Values estimated by a neural network:

ML-r2SCAN run on Sc2Cu2Ga3 (C2/m) finished: plasma frequency = 4.14 eV
ML-r2SCAN+rVV10 run on InIrS3 (R-3) (remark: without LO-TO splitting) finished: highest zone-center phonon frequency = 385 cm-1
ML-r2SCAN+rVV10 run on P63/mmc NbSe2(0001) on P21/m TiS3(001) (remark: this method failed a lab check) finished: work of separation = 0.32 J/m²
ML-r2SCAN+rVV10 run on AcTeCl (P4/nmm) finished: shear modulus = 28.5 GPa
ML-r2SCAN+rVV10 run on Ni3N (10-11) (P6_322)/Au2O3 (010) (Fdd2) (remark: this method failed a lab check) finished: work of separation = 3.67 J/m²
ML-r2SCAN+rVV10 run on Pd2Si (11-21) (P-62m)/Al4C3 (0001) (R-3m) (remark: this method failed a lab check) finished: work of separation = 1.34 J/m²
an ML model of a dielectric-dependent hybrid with spin–orbit coupling run on LaSc0.25Al0.75O3/SrSn0.25Hf0.75O3 heterojunction on SrTiO3(001) (remark: this method failed a lab check) finished: hole barrier from the first layer into the second = 0.55 eV
ML-r2SCAN+U+rVV10 and HSE06 run on Li3V2Br9 (P-1) finished: static dielectric constant = 8.1
ML-r2SCAN run on TiAgGa2 (I4/mmm) finished: plasma frequency = 3.97 eV
ML-r2SCAN with HSE06's shift run on amorphous Si0.76Ca0.1Y0.08Na0.06Ox (remark: a learned potential made the glass; this method failed a lab check) finished: predicted Tauc gap = 6.72 eV
ML-r2SCAN+rVV10 run on BaSn2S3 (Pmc2_1) finished: mean electron effective mass = 0.40 m_e
ML-r2SCAN+rVV10 run on amorphous Si56Ba32Ta12 oxynitride with 50% N (remark: a learned potential made the glass) finished: formation energy = -2.15 eV/atom
ML-r2SCAN with HSE06 band edges run on SrAg2SiS4 (I222), point defect F_{S}, growth conditions giving the lowest defect formation energy (remark: further charges may be stable) finished: formation energy with Fermi level in mid gap = 1.78 eV
ML-HSE06, on the structure from r2SCAN+rVV10 run on TlSrSeBr (R3m) finished: electronic permittivity in HSE06 = 4.66
ML-r2SCAN+rVV10 with HSE06 band edges run on GeSeS (P21/c), P on S's site (remark: further charges may be stable) finished: transition level above valence band (+1/0) = 0.81 eV
ML-HSE06 run on MgF3 (C2/c) finished: electronic permittivity = 2.05
ML-r2SCAN with HSE06 band edges run on Ag2GeSiSe4 (I-4), point defect B_{Ge} (remark: further charges may be stable) finished: transition level above valence band (0/-1) = 0.38 eV
ML-r2SCAN+rVV10 run on Bi (0001)/YOF (0001) (remark: this method failed a lab check) finished: work of separation = 0.24 J/m²
ML-PBEsol run on HfZn2Cu9Si2Ge (P3m1), (11-20) surface finished: work function = 4.60 eV
ML-r2SCAN run on Sb4SeS5 (Pmn2_1) finished: formation energy = -0.27 eV/atom
ML-HSE06 run on Hf3Zr9Ta2SiB6Mo2 (Cmmm) finished: predicted band gap = 0.00 eV
ML-r2SCAN run on Cd2InSnN3 (Pnma) finished: formation energy = 0.16 eV/atom
ML-r2SCAN+rVV10 run on amorphous Si0.96K0.04Ox (remark: a learned potential made the glass) finished: Young's modulus = 64 GPa
ML-r2SCAN run on HfMg/a-HfO2 interface (remark: a learned potential made the glass) finished: unrelaxed work of separation = 2.37 J/m²